Surrogate-model predictions for possibly hypothetical materials

When the (10-1) surface plane of lanthanum hafnium oxide La4Hf3O12 (P-1) is calculated with ML-r²SCAN, the specific surface energy is 1.00 J/m^2.
We ran ML-r²SCAN on the (100) surface plane of magnesium aluminum sulfide MgAl2S4 (P21/m) and found that its ionisation energy is 6.51 eV.